Estimates, from a fitted model

For each compound: ML-estimated optical dielectric constant; ML-estimated band gap [electron volts]
ScNdCaO4 = 4.12 5.39
Sn0.9Cu0.1O2 = 4.08 3.48
LuLiO2 = 3.40 6.21
CBr3 (space group No. 176) = 3.73 3.78
YFeB2O6 = 3.75 2.76
HgCs3I5 = 3.39 3.07
Cs2ZrO3 = 3.30 4.91
Ba2F3Br = 2.68 7.55
RhClO = 6.7 1.63
ScAgS2 = 7.5 2.07
NCl3 = 3.45 3.74
BiS6TaZn2 = 7.9 1.59
Mn6Eu3Cs3As7 = 8.9 0.61
ZnKCl3 (space group No. 221) = 2.91 5.87
ordered Al0.5In0.5N = 5.1 2.86
Fe1.97Zn0.03O3 = 6.6 2.18
CePS4 = 5.0 2.66
Ni3SrO4 = 4.89 1.73
Cs2MnBi1.2Yb0.8S5 = 5.8 1.37
Sn0.4In0.6Te = 16.5 0.47
Al0.12Ga0.38In0.46Cu0.04P = 9.2 1.81
Al0.576Ga0.064Br0.13Fe0.23N = 5.3 2.05
ZrY2O5 = 3.99 5.09
AuBrCl4 = 4.59 1.81